Surrogate-model predictions for possibly hypothetical materials (not simulated directly):

Compound & Method & Remark & Interface separation energy [J/m^2] \\
\hline
trigonal Ho$_{2}$O$_{2}$Se(01$\bar{1}$1) grown on cubic BeS(111)B & ML-r2SCAN+rVV10 & this method failed a lab check & 1.25 \\
cubic Fe(100) grown on trigonal PtSe$_{2}$(0001) & ML-r2SCAN+rVV10 & this method failed a lab check & 1.72 \\
I-4 BPO4(100) on Pm-3m PbTiO3(110) & ML-r2SCAN+rVV10 & this method failed a lab check & 1.35 \\
yellow TlI(001) grown on rhombohedral RbSmS$_{2}$(10$\bar{1}$4) & ML-r2SCAN+rVV10 & this method failed a lab check & 0.47 \\
P42/mnm SnO2(110) on I41/a ZrGeO4(112) & ML-r2SCAN+rVV10 & this method failed a lab check & 1.72 \\
orthorhombic inverse perovskite Sr$_{3}$SiO(010) grown on tetragonal YSi$_{2}$(001) & ML-r2SCAN+rVV10 & this method failed a lab check & 1.47 \\
Fm-3m Co2MnSi(110) on P3221 SiO2(10-10), fit 2 & ML-r2SCAN+rVV10 & this method failed a lab check & 2.37 \\
hexagonal NbN(10$\bar{1}$0) grown on orthorhombic perovskite YScO$_{3}$(100) & ML-r2SCAN+rVV10 & this method failed a lab check & 1.51 \\